Estimated by a model fitted to DFT

estimated HSE06 run on β-Ga2O3 in C2/m, Ge on Ga's site next to interstitial Ni finished: association energy for Ge_Ga(+1) + Ni_i(+2) → Ge_Ga–Ni_i(+3) = -0.87 eV
estimated HSE06 run on bixbyite In2O3 in Ia-3, F interstitial as a nearest neighbour of Cu at an interstitial site finished: binding energy (positive if they attract) (Cu_i(+1) + F_i(-1) → Cu_i–F_i(0)) = 0.74 eV
ML-predicted HSE06 run on zinc-blende GaAs in F-43m, Mg on Ga's site next to interstitial Ga finished: neutral-state association energy = 1.94 eV
surrogate HSE06 run on 4H-SiC, complex of a V_C vacancy and a K_i interstitial finished: binding energy for v_C(+2) + K_i(+1) → v_C–K_i(+3) = -0.19 eV
ML-HSE06 run on polar orthorhombic HfO2 in Pca21, V_Hf defect and a single Al atom replacing Hf side by side (remark: shallow levels aren't counted) finished: -3/-5 level, VBM-referenced = 2.24 eV
estimated HSE06 run on Hf0.5Zr0.5O2 in hafnia's polar orthorhombic form, with Hf and Zr in alternate (001) planes, complex of Ta substituting for Hf and W substituting for Hf finished: binding energy (positive if they attract) (Ta_Hf(0) + W_Hf(-3) → Ta_Hf–W_Hf(-3)) = 0.49 eV
ML-HSE06 run on β-Si3N4, vacancy of N next to interstitial K (remark: shallow levels aren't counted) finished: ε(0/-1) above the valence band maximum = 3.99 eV
surrogate HSE06 run on Ge-I, complex of an extra Ge atom between lattice sites and one Cd atom in place of a host Ge atom at nearest-neighbour separation finished: Fermi-level-dependent binding energy at the valence band's top = 1.77 eV